compound & theory & remark & ΔE$_c$ (Al$_{0.9}$B$_{0.1}$O$_{0.6}$P$_{0.6}$ relative to GaN) [eV] \\
\hline
amorphous Al0.9B0.1O0.6P0.6 on GaN & ML-r²SCAN with hybrid band edges & a learned potential made the glass; this method failed a lab check & 1.80 \\